Within ML-r²SCAN, a ZrMo<sub>2</sub> contact to AlSb(001) is found to have an energy per unit interface area of 0.49 J/m².
Within ML-RPBE, the (11-1) surface of Ba3SiHgAs2P2 (P21/c) is found to have an E<sub>ad</sub> of N using RPBE of 0.71 eV.